{"compound": "HfMn₂Si₂", "space_group": "I4/mmm, No. 139", "method": "ML-r²SCAN", "RMS Fermi velocity [×10⁵ m/s]": 5.35}
{"compound": "Pd4Cu3As2", "space_group": "P6/mmm", "method": "ML-r²SCAN", "RMS Fermi velocity [×10⁵ m/s]": 5.57}